Machine-learning estimates for known or invented materials (not first-principles results):

At the ML-hybrid DFT (HSE06) level, Ca₄Te₄W₃S₆ [P2/c, No. 13] shows an estimated band gap of 0.77 eV.

According to ML-hybrid DFT (HSE06), MgZnAg₂Rh₂F₁₂ [P3̄1c, No. 163] has an estimated band gap of 3.82 eV.